Output of a DFT surrogate (not first-principles results).

Calculations on a F-on-S substitution in CaCu2S2 [#141] (defect formation energy minimized over growth conditions) with ML-r²SCAN with HSE06 band edges (remark: further charges may be stable) yield a formation energy ΔE_f with the Fermi level at the center of the bandgap of 2.4 eV.
Calculations on Si vacancy in Li2ZnSiSe4 [Pmn21] (in the growth that favours it most) with ML-r²SCAN+rVV10 with HSE06 band edges (remark: further charges may be stable) yield a formation energy ΔE_f with the Fermi level at the center of the bandgap of 2.4 eV.
With an ML model of the study of a defect (r²SCAN+rVV10, against HSE06's band edges), we obtain for a Pt-on-Ga substitution in GaRhS3 [#62] (remark: further charges may be stable) a formation energy of the defect with the Fermi level at mid-gap, under growth conditions that favour it of 1.6 eV.
With ML-r²SCAN with HSE06 band edges, we obtain for Ca on the Sr site in Sr3CaNb2O9 [#164] (defect formation energy minimized over growth conditions) (remark: further charges may be stable) a formation energy ΔE_f with the Fermi level at the center of the bandgap of 0.4 eV.
Calculations on a Pt-on-Cd substitution in AgCd2InS4 [#8] (defect formation energy minimized over growth conditions) with ML-r²SCAN+rVV10 with HSE06 band edges (remark: further charges may be stable) yield a formation energy ΔE_f with the Fermi level at the center of the bandgap of 1.9 eV.
Calculations on Ge on B's site in SnB4O7 [Pmn21] (in the growth that favours it most) with ML-r²SCAN with HSE06 band edges (remark: further charges may be stable) yield a formation energy ΔE_f with the Fermi level at the center of the bandgap of 2.7 eV.
Calculations on S on Se's site in Cu2BeSiSe4 [Pmn21] (in the growth that favours it most) with ML-r²SCAN with HSE06 band edges (remark: further charges may be stable) yield a formation energy ΔE_f with the Fermi level at the center of the bandgap of 0.2 eV.
Calculations on a N-on-Te substitution in Al2SiTe [#122] (defect formation energy minimized over growth conditions) with ML-r²SCAN+rVV10 with HSE06 band edges (remark: further charges may be stable) yield a formation energy ΔE_f with the Fermi level at the center of the bandgap of 3.1 eV.
Calculations on a P-on-Si substitution in Cu2ZnSiTe3S [#8] (defect formation energy minimized over growth conditions) with ML-r²SCAN with HSE06 band edges (remark: further charges may be stable) yield a formation energy ΔE_f with the Fermi level at the center of the bandgap of 1.9 eV.
Calculations on an interstitial Na atom in Ca3ZnO4 [#8] with an ML model of the study of a defect (r²SCAN, against HSE06's band edges) (remark: further charges may be stable) yield a formation energy of the defect with the Fermi level at mid-gap, under growth conditions that favour it of 0.1 eV.
With ML-r²SCAN with HSE06 band edges, we obtain for a N-on-O substitution in BaWTeO5F2 [#14] (defect formation energy minimized over growth conditions) (remark: further charges may be stable) a formation energy ΔE_f with the Fermi level at the center of the bandgap of 3.4 eV.
With ML-r²SCAN with HSE06 band edges, we obtain for interstitial N in C3N4 [Fd-3m] (in the growth that favours it most) (remark: further charges may be stable) a formation energy ΔE_f with the Fermi level at the center of the bandgap of 5.8 eV.
Calculations on Mg on the Sb site in MgCdSb2 [#19] (defect formation energy minimized over growth conditions) with ML-r²SCAN+rVV10 with HSE06 band edges (remark: further charges may be stable) yield a formation energy ΔE_f with the Fermi level at the center of the bandgap of 1.8 eV.
With ML-r²SCAN with HSE06 band edges, we obtain for a S-on-F substitution in silver tetrafluoroaurate [#140] (defect formation energy minimized over growth conditions) (remark: further charges may be stable) a formation energy ΔE_f with the Fermi level at the center of the bandgap of 3.4 eV.
With ML-r²SCAN+rVV10 with HSE06 band edges, we obtain for a Si monovacancy in Ag2SiSe2S [#36] (defect formation energy minimized over growth conditions) (remark: further charges may be stable) a formation energy ΔE_f with the Fermi level at the center of the bandgap of 1.0 eV.
Calculations on In on the Ga site in Ga7InP8 [#216] (defect formation energy minimized over growth conditions) with ML-r²SCAN with HSE06 band edges (remark: further charges may be stable) yield a formation energy ΔE_f with the Fermi level at the center of the bandgap of 0.1 eV.
With ML-r²SCAN with HSE06 band edges, we obtain for interstitial O in YAg(SO4)2 [R-3] (in the growth that favours it most) (remark: further charges may be stable) a formation energy ΔE_f with the Fermi level at the center of the bandgap of 2.3 eV.
Calculations on a S monovacancy in NiSiS [#198] (defect formation energy minimized over growth conditions) with ML-r²SCAN+rVV10 with HSE06 band edges (remark: further charges may be stable) yield a formation energy ΔE_f with the Fermi level at the center of the bandgap of 2.4 eV.
With ML-r²SCAN+rVV10 with HSE06 band edges, we obtain for a Ge-on-P substitution in HgIn4P4S [#160] (defect formation energy minimized over growth conditions) (remark: further charges may be stable) a formation energy ΔE_f with the Fermi level at the center of the bandgap of 1.1 eV.
Calculations on a K monovacancy in KBa2WO7F3 [#174] with an ML model of the study of a defect (r²SCAN, against HSE06's band edges) (remark: further charges may be stable) yield a formation energy of the defect with the Fermi level at mid-gap, under growth conditions that favour it of 0.1 eV.
Calculations on a Co-on-Zn substitution in ZnMnTe2 [#160] (defect formation energy minimized over growth conditions) with ML-r²SCAN+rVV10 with HSE06 band edges (remark: further charges may be stable) yield a formation energy ΔE_f with the Fermi level at the center of the bandgap of 0.4 eV.
Calculations on an interstitial H atom in Cu3CdTa2O9 [#164] (defect formation energy minimized over growth conditions) with ML-r²SCAN with HSE06 band edges (remark: further charges may be stable) yield a formation energy ΔE_f with the Fermi level at the center of the bandgap of 0.2 eV.
Calculations on an interstitial H atom in strontium hafnium oxide [#140] with an ML model of the study of a defect (r²SCAN, against HSE06's band edges) (remark: further charges may be stable) yield a formation energy of the defect with the Fermi level at mid-gap, under growth conditions that favour it of 1.2 eV.
Calculations on an interstitial H atom in CuScS2 [#156] with an ML model of the study of a defect (r²SCAN+rVV10, against HSE06's band edges) (remark: further charges may be stable) yield a formation energy of the defect with the Fermi level at mid-gap, under growth conditions that favour it of 1.9 eV.
Calculations on a W-on-Nb substitution in t-lanthanum orthoniobate (defect formation energy minimized over growth conditions) with ML-r²SCAN with HSE06 band edges (remark: further charges may be stable) yield a formation energy ΔE_f with the Fermi level at the center of the bandgap of -1.0 eV.
With ML-r²SCAN with HSE06 band edges, we obtain for a Sc-on-Mg substitution in antifluorite magnesium methanide (defect formation energy minimized over growth conditions) (remark: further charges may be stable) a formation energy ΔE_f with the Fermi level at the center of the bandgap of 0.0 eV.
Calculations on interstitial K in KHg2AlTe4 [P3121] (in the growth that favours it most) with ML-r²SCAN with HSE06 band edges (remark: further charges may be stable) yield a formation energy ΔE_f with the Fermi level at the center of the bandgap of 1.1 eV.
Calculations on a La-on-Ca substitution in Ca4PBr5 [#11] with an ML model of the study of a defect (r²SCAN+rVV10, against HSE06's band edges) (remark: further charges may be stable) yield a formation energy of the defect with the Fermi level at mid-gap, under growth conditions that favour it of 0.2 eV.
Calculations on Si on the Sn site in Cd2SnSiAs4 [#82] (defect formation energy minimized over growth conditions) with ML-r²SCAN+rVV10 with HSE06 band edges (remark: further charges may be stable) yield a formation energy ΔE_f with the Fermi level at the center of the bandgap of 0.1 eV.
Calculations on a Se monovacancy in CsAlSe2 [#122] (defect formation energy minimized over growth conditions) with ML-r²SCAN with HSE06 band edges (remark: further charges may be stable) yield a formation energy ΔE_f with the Fermi level at the center of the bandgap of 1.3 eV.
Calculations on a Sn monovacancy in Lu2SnO4 [#2] (defect formation energy minimized over growth conditions) with ML-r²SCAN with HSE06 band edges (remark: further charges may be stable) yield a formation energy ΔE_f with the Fermi level at the center of the bandgap of 0.9 eV.
Calculations on interstitial H in AgZn3GaS5 [P1] (in the growth that favours it most) with ML-r²SCAN with HSE06 band edges (remark: further charges may be stable) yield a formation energy ΔE_f with the Fermi level at the center of the bandgap of 1.7 eV.